Rough figures, taken from calculations and perturbed at random.

For interstitial F next to interstitial F in α-quartz SiO2 (P3221) (remark: the host may rearrange around F_i–F_i(0)), approximate HSE06 hybrid DFT gives the metastable (0/-) CTL below the CBM as about 4.42 eV.
Applied to a defect pair of O-site N and an O vacancy in polar orthorhombic HfO₂ (Pca2₁) (remark: a level of N_O–v_O may be missing), approximate HSE06 hybrid DFT gives the metastable (2+/+) CTL below the CBM as 4.9 eV.
Property: metastable (+/0) CTL below the CBM; system: a defect pair of Si-site As and an O interstitial in 4H-SiC; approximate HSE06 hybrid DFT value: 0.16 eV.
For reference, the approximate HSE06 hybrid DFT metastable (2-/3-) CTL below the CBM for a defect pair of O-site F and interstitial O in HfO₂ (Pca2₁) (remark: the host may rearrange around F_O–O_i(-3)) is about 0.69 eV.
Within approximate HSE06 hybrid DFT, the metastable (4+/3+) CTL below the CBM for a defect pair of O-site Cl and Zr-site Si in monoclinic ZrO₂ (remark: the host may rearrange around Cl_O–Si_Zr(+3)) comes to 4.61 eV.
Modelling La on Zr's site next to Mg on Hf's site in HfZrO4 (Pc, an ordered alloy) with approximate HSE06 hybrid DFT, one finds that the metastable (2-/3-) CTL below the CBM is 3.93 eV.
The entry for a defect pair of O-site F and interstitial O in A-La₂O₃ (remark: the host may rearrange around F_O–O_i(0); F_O–O_i(-1) has rearranged away from the named sites) records the approximate HSE06 hybrid DFT metastable (0/-) CTL below the CBM as 4.37 eV.
Approximate HSE06 hybrid DFT | a defect pair of a Si-on-Hf antisite and a Si-on-Hf antisite in HfSiO₄ (I4₁/amd) | metastable (0/-) CTL below the CBM | 3.2 eV
Estimated metastable (0/-) CTL below the CBM for a defect pair of Al-site Mg and a H interstitial in theta-Al₂O₃ (approximate HSE06 hybrid DFT): 0.13 eV.
The approximate HSE06 hybrid DFT number for the metastable (4+/3+) CTL below the CBM of a defect pair of O-site N and O-site S in monoclinic Ga₂O₃ is about 3.6 eV.
For the metastable (2+/+) CTL below the CBM of F on O's site next to interstitial H in Si2N2O (Cmc21), approximate HSE06 hybrid DFT yields 3.88 eV.
With approximate HSE06 hybrid DFT, the metastable (0/-) CTL below the CBM for a defect pair of Ge-site P and Ge-site Si in α-quartz GeO₂ (P3₁21) (remark: P_Ge–Si_Ge(-1) has rearranged away from the named sites; the host may rearrange around P_Ge–Si_Ge(-1)) is 0.71 eV.
